Calculated results with some random noise added

[approximate HSE06] monoclinic HfO2 (P21/c), N on O's site next to interstitial F (remark: N_O–F_i(+4) can rearrange into a lower defect; the host may rearrange around N_O–F_i(+4); N_O–F_i can rearrange into a lower defect; the host may rearrange around F_i(0); F_i can rearrange into a lower defect): binding energy of the complex for (N(O)–F(i))⁺⁴ from N(O)⁺⁴ + F(i)⁰ (isolated defects minus complex) = 1.62 eV
[approximate HSE06] MgO (magnesium oxide), Ti–H complex (Ti(Mg)–H(i)): binding energy of the complex for (Ti(Mg)–H(i))⁺¹ from Ti(Mg)⁰ + H(i)⁺¹ (isolated defects minus complex) = 1.08 eV
[approximate HSE06] α-alumina (R-3c, rhombohedral), La–Ti complex (La(Al)–Ti(Al)): binding energy of the complex for Fermi energy at the conduction band edge (isolated defects minus complex) = 0.49 eV
[approximate HSE06] AlN (aluminum nitride), Mg–Zn complex (Mg(Al)–Zn(Al)): binding energy of the complex for neutral pair from neutral constituents (isolated defects minus complex) = 0.08 eV
[approximate HSE06] GaN (gallium nitride), Ge–Li complex (Ge(Ga)–Li(Ga)): binding energy of the complex for Fermi energy at the conduction band edge (isolated defects minus complex) = 1.38 eV
[approximate HSE06] Si (silicon), Au–C complex (Au(Si)–C(Si)): binding energy of the complex for (Au(Si)–C(Si))⁺¹ from Au(Si)⁺¹ + C(Si)⁰ (isolated defects minus complex) = 0.51 eV
[approximate HSE06] ZnSe (zinc selenide), Cl–Cl complex (Cl(Se)–Cl(Se)) (remark: the host may rearrange around Cl_Se–Cl_Se(0)): binding energy of the complex for (Cl(Se)–Cl(Se))⁰ from Cl(Se)⁺¹ + Cl(Se)⁺¹ + 2 e⁻ (isolated defects minus complex) = 0.52 eV
[approximate HSE06] h-boron nitride (P6_3/mmc, hexagonal), N–O complex (N(B)–O(N)): binding energy of the complex for (N(B)–O(N))⁺¹ from N(B)⁰ + O(N)⁺¹ (isolated defects minus complex) = 0.99 eV
[approximate HSE06] beta-silicon nitride, Ge–Si complex (Ge(Si)–Si(N)) (remark: Ge_Si–Si_N can rearrange into a lower defect): binding energy of the complex for (Ge(Si)–Si(N))⁺³ from Ge(Si)⁰ + Si(N)⁺² + h⁺ (isolated defects minus complex) = 2.93 eV
[approximate HSE06] 2H-tungsten disulfide, Cl–Re complex (Cl(S)–Re(W)) (remark: the donor level of Re_W is probably too deep): binding energy of the complex for (Cl(S)–Re(W))⁺¹ from Cl(S)⁺¹ + Re(W)⁰ (isolated defects minus complex) = 0.16 eV
[approximate HSE06] A-lanthanum oxide, oxygen divacancy (v(O)–v(O)) (remark: a level of v_O(-1) may be missing): binding energy of the complex for (v(O)–v(O))⁻¹ from v(O)⁻¹ + v(O)⁰ (isolated defects minus complex) = -0.31 eV
[approximate HSE06] monoclinic zirconia (P2_1/c, monoclinic), Si–vacancy complex (Si(Zr)–v(O)): binding energy of the complex for (Si(Zr)–v(O))⁰ from Si(Zr)⁰ + v(O)⁰ (isolated defects minus complex) = 0.2 eV